Calculated results with some random noise added

ordered Hf0.5Zr0.5O2 in Pc, Ta on the Hf site paired with Sr on the Hf site (Ta_{Hf}–Sr_{Hf}), ordered alloy; approximate HSE06; binding energy of the complex (positive if bound) for (Sr_{Hf}–Ta_{Hf})[-] from Sr_{Hf}[2-] + Ta_{Hf}[+] 0.25 eV
monoclinic HfO2, N interstitial paired with the H interstitial (N_{i}–H_{i}); approximate HSE06 (remark: H_i–N_i can rearrange into a lower defect; N_i can rearrange into a lower defect); binding energy of the complex (positive if bound) for (H_{i}–N_{i})[4+] from H_{i}[+] + N_{i}[3+] 0.02 eV
sapphire (Al2O3), Zn on the Al site paired with Ca on the Al site (Zn_{Al}–Ca_{Al}); approximate HSE06; binding energy of the complex (positive if bound) for (Ca_{Al}–Zn_{Al})[2-] from Ca_{Al}[-] + Zn_{Al}[-] -0.36 eV
cubic In2O3, O vacancy paired with the O vacancy (V_{O}–V_{O}); approximate HSE06; binding energy of the complex (positive if bound) for (V_{O}–V_{O})[4+] from V_{O}[2+] + V_{O}[2+] -1.12 eV
zinc-blende CdTe in F-43m, Na on Cd's site next to P on Te's site; approximate HSE06 (remark: the host may rearrange around Na_Cd–P_Te(+2); the host may rearrange around P_Te(+1)); binding energy of the complex (positive if bound) for EF at the VBM 1.14 eV
monoclinic ZrO2, Mg on the Zr site paired with Mg on the Zr site (Mg_{Zr}–Mg_{Zr}); approximate HSE06; binding energy of the complex (positive if bound) for (Mg_{Zr}–Mg_{Zr})[2-] from Mg_{Zr}[2-] + Mg_{Zr}[0] 0.73 eV
Ge, O interstitial paired with substitutional Sn (O_{i}–Sn_{Ge}); approximate HSE06; binding energy of the complex (positive if bound) for neutral pair from neutral constituents 0.77 eV
Si, substitutional Zn paired with substitutional Te (Zn_{Si}–Te_{Si}); approximate HSE06; binding energy of the complex (positive if bound) for (Te_{Si}–Zn_{Si})[+] from Te_{Si}[2+] + Zn_{Si}[-] 1.62 eV